| Crystal | Space group | Method | Result |
|---|---|---|---|
| orthorhombic CdNb2SbS2Cl9 | Pnma | ML-r2SCAN+rVV10 | shear modulus of elasticity 9.5 GPa |
| orthorhombic Y10Ge3Ru3O30 | Pma2 | ML-r²SCAN | effective mass of electrons 13.0 mₑ |